These calculated values have been blurred a little, so none is exact

compound & system & functional & remark & fixed-charge binding energy for S_O(0) + v_Hf(-2) → S_O–v_Hf(-2) [eV] \\
\hline
monoclinic HfO2 & substitutional S on the O sublattice next to a Hf vacancy & approximate HSE06 & S_O–v_Hf can rearrange into a lower defect; the host may rearrange around v_Hf(-2) & 5.13 \\